Calculated results with some random noise added

* α-Al2O3, first-neighbour pair formed by a single Ga atom replacing Al and substitutional Mg on the Al site: approximate HSE06 (remark: some electrons of Ga_Al–Mg_Al(-3) may be the host's own; some electrons of Ga_Al(-2) may be the host's own) binding energy associated with Ga_Al(-2) + Mg_Al(-1) → Ga_Al–Mg_Al(-3) -0.78 eV